Within ML-r2SCAN with hybrid band edges, the amorphous Nd0.7Al0.3O1.5/monolayer MoS2 insulator-semiconductor interface (remark: a learned potential made the glass; this method failed a lab check; 4f levels left out) is found to have a CBO (insulator minus the semiconductor) of 3.49 eV.